{"formula": "body-centered tetragonal In", "case": "single yttrium impurity atom", "xc": "ML-r2SCAN", "enthalpy of dissolution of the solute from its elemental form [eV]": -1.5}
{"formula": "thallium in titanium at 550 K", "xc": "ML-r2SCAN", "free energy of solute segregation to grain boundaries [eV]": -0.3}
{"formula": "NaAl3ZnGe3N8", "sg": "P222, No. 16", "xc": "ML-r2SCAN", "shear modulus of elasticity [GPa]": 106}
{"formula": "BaCo4Ge6", "sg": "R3m, No. 160", "xc": "ML-r2SCAN", "B0 [GPa]": 115}
{"formula": "GaVO2(SeO3)2", "sg": "P2_1/c, No. 14", "case": "(100) slab, from the bulk band edges", "xc": "ML-r2SCAN", "ionisation energy [eV]": 7.8}
{"formula": "LiRuCl2F4", "sg": "P-421m", "xc": "ML-r2SCAN", "low-frequency dielectric constant": 7}
{"formula": "CaZn2N2", "sg": "P-3m1", "case": "(10-12) surface, from the bulk band edges", "xc": "ML-HSE06", "ionisation energy [eV]": 3.8}
{"formula": "Tl2MnHf2S6", "sg": "I4/m, No. 87", "xc": "ML-HSE06+D3", "estimated bandgap energy [eV]": 1.9}
{"formula": "P-3m1 MgCl2(0001) on R-3c LaAlO3(01-12), fit 3", "xc": "ML-r2SCAN+rVV10", "remark": "this method failed a lab check", "work of separation W_sep [J/m^2]": 0.3}
{"formula": "(Ca,Zr)Ox-inserted amorphous SiO2/HfO2 (inserted cations: 50% Ca, 50% Zr)", "xc": "ML-r2SCAN", "remark": "a learned potential made the glass; this method failed a lab check; the HfO2 is largely crystalline", "threshold-voltage change (ΔVTH) [V]": -0.49}
{"formula": "Al2O3/crystalline W3TiN4 interface, with 2 interfacial O atoms per nm²", "xc": "ML-r2SCAN", "remark": "a learned potential made the glass; this method failed a lab check", "EWF [eV]": 4.2}
{"formula": "Mg2SnSb2", "sg": "P-3m1, No. 164", "xc": "ML-r2SCAN", "electron effective mass [mₑ]": 0.19}
{"formula": "NbRh/AlAs(110) interface", "xc": "ML-r2SCAN", "interfacial energy σ [J/m^2]": 0.7}
{"formula": "Tb(HCO2)3", "sg": "R3m, No. 160", "xc": "ML-HSE06", "electronic contribution to the dielectric constant": 2.8}
{"formula": "Si–Ga0.7Mg0.3O1.16N0.13 interface", "xc": "ML-r2SCAN with hybrid band edges", "remark": "a learned potential made the glass; this method failed a lab check", "electron tunneling barrier [eV]": -0.2}
{"formula": "Hf21Fe5Ag7B2S43", "sg": "R-3, No. 148", "xc": "ML-r2SCAN", "remark": "without LO-TO splitting", "ω_max(Γ) [1/cm]": 504}
{"formula": "GaN–Si0.6Dy0.4O1.54N0.17 interface", "xc": "ML-r2SCAN with hybrid band edges", "remark": "a learned potential made the glass; this method failed a lab check; 4f levels left out", "electron tunneling barrier [eV]": 2.9}
{"formula": "monolayer PbI2 on Td-WTe2", "xc": "ML-r2SCAN+rVV10", "work of separation without relaxation [J/m^2]": 0.2}
{"formula": "InGaP (In fraction 0.1875)/InGaAs (In fraction 0.125) heterojunction, (001) orientation, at the in-plane lattice constant of GaAs", "xc": "ML-HSE06 with spin–orbit coupling", "remark": "this method failed a lab check", "barrier height for electrons going from In0.1875Ga0.8125P to In0.125Ga0.875As [eV]": -0.4}
{"formula": "RhV(P2Se7)2", "sg": "P1, No. 1", "xc": "ML-r2SCAN+U", "effective mass of holes [mₑ]": 2.7}
{"formula": "NiN", "sg": "P4/mmm, No. 123", "case": "(101) slab", "xc": "an ML model of the study of adsorption in HSE06+D4 (starting from r2SCAN's structures)", "E_ads(F) from HSE06+D4 [eV]": -0.1}
{"formula": "NaSi2As3", "sg": "P4_2/nmc, No. 137", "xc": "ML-r2SCAN and r2SCAN+rVV10", "electronic contribution to the dielectric constant": 9}
{"formula": "amorphous B64Hf33Ta3 oxide", "xc": "ML-r2SCAN+rVV10", "remark": "a learned potential made the glass", "E_form [eV per atom]": -3.0}
{"formula": "Na2(OH)Br", "sg": "P21/m", "case": "(012) surface", "xc": "ML-r2SCAN", "surface energy γ [J/m^2]": 0.2}